compound & symmetry & case & method & total energy change on exchanging the positions of two nearby atoms [eV] \\
\hline
AlCd3Sn3BiO16 & P2 & Bi–Sn antisite pair, charge: 0 & ML-r2SCAN & -0.1 \\
C12H13NO8 & P-1 & N and H on each other's sites, charge: 0 & ML-r2SCAN & 0.6 \\
Zr3ON & I4/mcm & O–Zr antisite pair, charge: 0 & ML-r2SCAN & 6.1 \\
Al7C3N3 & P6_3mc & C–N antisite pair, charge: 0 & ML-r2SCAN & -1.1 \\
Sr2BeZnSi4N8 & P2_1 & Si–Sr antisite pair, charge: 0 & ML-r2SCAN & 6.5 \\
YSn5Mo2 & I4/mmm & Mo–Sn antisite pair, charge: 0 & ML-r2SCAN & 2.5 \\
Co3Pt & P3_112 & Pt–Co antisite pair, charge: 0 & ML-r2SCAN & 0.3 \\
PdS2 & C2/c & Pd and S on each other's sites, charge: 0 & ML-r2SCAN & 2.7 \\